Q: What does ML-r2SCAN+rVV10 with HSE06 band edges give for the Ta(110)–SiC(10−10) (4H type) interface?
A: The Ec − EF at the interface is 1.4 eV.

Task: estimate the ML-r2SCAN+U result for orthorhombic LiSrFeF6(010) in #19.
Answer: ionisation energy 7.8 eV

Q: What does ML-r²SCAN give for triclinic Y3In4BIr2O16 in #2?
A: The average electron effective mass is 4 m0.

Task: estimate the ML-HSE result for KDyBi2Te5 in Pnma (remark: 4f levels left out).
Answer: predicted E_gap 1.4 eV

Task: estimate the ML-r²SCAN result for the (42-1) surface of Nb2O2(SO4) in C2/c (from the bulk band edges).
Answer: ionisation energy 6.0 eV

Q: What does ML-HSE06 with spin–orbit coupling give for the CdSe–MgSe0.3125Te0.6875 heterointerface, (001) orientation, at the in-plane lattice constant of MgTe (remark: this method failed a lab check)?
A: The band offset VBM(CdSe) − VBM(MgSe0.3125Te0.6875) is 0.1 eV.

Task: estimate the ML-r²SCAN result for the a-ZrO2–In3Zr interface, with 2 O/nm² at the interface (remark: a learned potential made the glass; this method failed a lab check).
Answer: effective work function 4.0 eV

Task: estimate the ML-r²SCAN result for tetragonal AlV6Ga2Pd(102) in #123.
Answer: surface energy per unit area 2.1 J/m2

Q: What does ML-HSE06 on a learned potential's paths give for La vacancy diffusion in trigonal LaTiNbO6 in #143 (ion charge: 3, path: the easiest)?
A: The diffusion energy barrier is 2.4 eV.

Q: What does ML-r²SCAN give for Mg2TiMo9 in P2/m?
A: The bulk elastic modulus is 178 GPa.

Q: What does an ML model of a dielectric-dependent hybrid with spin–orbit coupling give for the β-In0.5Ga1.5O3–β-Al0.5Ga1.5O3 heterointerface, (001) orientation, at the in-plane lattice constant of β-Al0.5In0.25Ga1.25O3 (remark: this method failed a lab check)?
A: The band offset VBM(β-In0.5Ga1.5O3) − VBM(β-Al0.5Ga1.5O3) is 0.1 eV.

Q: What does ML-PBEsol+U give for monoclinic LiAg3Ru2O6 in #12?
A: The electronic part of the relative permittivity (εel) is 11.

Q: What does ML-r2SCAN+rVV10 with HSE06 band edges give for Bi(0001) on ZrO2-ended BaZrO3(001) (cubic perovskite structure)?
A: The Ec − EF at the interface is 2.4 eV.

Q: What does ML-HSE give for cubic Rb6BaCl8(100) in #225 (from the bulk band edges)?
A: The ionisation energy is 7.0 eV.

Task: estimate the ML-r2SCAN+U and HSE06 result for LiNiAsO4 in Cmcm.
Answer: static dielectric constant κ 9

Task: estimate the ML-r2SCAN+rVV10 result for bilayer Ta2Pd3S5 (remark: this method failed a lab check).
Answer: W_sep 0.38 J/m2

Q: What does ML-HSE give for tetragonal Ca6Sn4Se7O7(100) in #139 (from the bulk band edges)?
A: The ionisation energy is 5.3 eV.

Task: estimate the ML-r2SCAN+U and HSE06 result for trigonal MgMnF6 in #163.
Answer: static dielectric constant κ 5.2

Task: estimate the ML-r2SCAN+rVV10 with HSE06 band edges result for a film of C15 NdMg2(100) on tetragonal BaTiO3(100) (remark: this method failed a lab check; 4f levels left out).
Answer: Ec − EF at the interface 0.0 eV

Task: estimate the ML-HSE result for arsenic-selenium glass (53 at.% As and 47 at.% Se) (remark: a learned potential made the glass).
Answer: predicted energy gap excluding band tails 2.1 eV

Q: What does ML-r²SCAN give for monoclinic Pr3Y3Cl2O14 in #12?
A: The hole effective mass is 3 m0.

Q: What does ML-HSE give for orthorhombic TiGeO4 in #51?
A: The electronic part of the relative permittivity (εel) is 4.7.

Q: What does ML-r2SCAN with hybrid band edges give for the a-Mg0.9Ta0.1O0.7N0.3–GaN interface (remark: a learned potential made the glass; this method failed a lab check)?
A: The band offset CBM(Mg0.9Ta0.1O0.7N0.3) − CBM(GaN) is 0.5 eV.

Task: estimate the ML-r²SCAN result for Sc17.4B14.7Ge6.6O61.3 glass (remark: a learned potential made the glass).
Answer: static dielectric constant 11

Q: What does ML-r2SCAN with HSE06 band edges give for the point defect v_Au in cubic Rb2AuH in #225 (remark: further charges may be stable)?
A: The (+/0) thermodynamic transition level above the valence band edge is 1.6 eV.

Task: estimate the ML-r2SCAN+rVV10 result for Zn22.5Sn13.8Ga5.4O58.2 glass (remark: a learned potential made the glass).
Answer: formation energy relative to the pure elements -1.7 eV/atom

Q: What does ML-r²SCAN give for monoclinic Gd2Te4O11 in #15 (300 K)?
A: The isotope-pure lattice thermal conductivity (LTC) is 2.1 W/(m·K).

Q: What does ML-r2SCAN+rVV10 with HSE06 band edges give for the Cd(0001)/MoSSe monolayer (Se side down) junction (remark: this method failed a lab check)?
A: The Ec − EF at the interface is 0.5 eV.

Q: What does ML-GW (G0W0 from r2SCAN) give for monoclinic BaCuZnF7 in #14?
A: The predicted E_gap is 3.8 eV.

Task: estimate the ML-r2SCAN+rVV10 result for monoclinic C8H12Cu2O8P2 in #14.
Answer: formation energy -0.7 eV/atom

Task: estimate the ML-r2SCAN+rVV10 result for trigonal Nb3Hg3As3C20(0001) in #143.
Answer: work function 4.3 eV

Task: estimate the ML-r2SCAN+rVV10 result for the Cu3Au(111)/Bi2Se3 monolayer junction.
Answer: work of separation without relaxation 0.9 J/m2